* Fe2(TeO4)3(001) surface in #14, from the bulk band edges: ML-r²SCAN+U VBM depth below vacuum 8.30 eV
* SbO2(113) surface in #52, from the bulk band edges: ML-r2SCAN VBM depth below vacuum 7.06 eV